Surrogate-model predictions for materials that may not exist (not first-principles results).

compound  symmetry  case  method  remark  result
AuNi₂Cu₂P  Cmmm  -  ML-r2SCAN  -  net magnetic moment μ 0.000 μB/atom
PtIrFe₄  P2/m  -  ML-r2SCAN+rVV10  -  total solar absorptance of an opaque surface 37.5 %
WN2  P-6m2  -  ML-r2SCAN  -  electron polaron binding energy E_p 9 meV
C₁₂H₈Cl₃NO₂S  P1̄  -  ML-r2SCAN  -  energy difference between the first and second conduction bands 0.03 eV
Zn₃Pd₄Ru₃P₂  Amm2  -  ML-r2SCAN  -  crystal binding energy relative to isolated atoms 4.26 eV per atom
SrCaGe  Pnma  substitutional Al on the Ca site (AlCa), at the defect's most favorable μ limit  ML-r2SCAN with HSE06 band edges  further charges may be stable  charge-state +1 formation energy (E_F at the VB maximum) 0.18 eV
CuCaInTe₃  Cm  for T = 300 K  ML-r2SCAN+rVV10  -  ρc_v 1.27 MJ/(m³ K)
PdTi₁₅Sn₄O₄₀  P1̄  -  ML-r2SCAN  -  transverse wave speed c_T 4.46 km/s